Predictions of a model fitted to DFT for known or invented materials

Crystal	Theory	Density [g/cm³]
a-Sb-As (23 at.% As, balance Sb)	an ML model of a learned potential	5.73